At the ML-DFT-HSE06 level, the point defect F_S in MoS4W in Amm2 (remark: further charges may be stable) shows an ε(0/−) − E_v of 1.4 eV.
According to ML-DFT-r2SCAN, CdF6NaSc in P42nm has an electron effective mass of 0.7 m0.
At the ML-DFT-r2SCAN level, the barium metaborate (010) surface in Pbcn (from the bulk band edges) shows an ionisation energy of 6.4 eV.
At the ML-DFT-r2SCAN level, PSe2 in P21 shows a mean κ_lat at 300 K with no phonon–isotope scattering (r2SCAN phonon BTE) of 0.8 W/mK.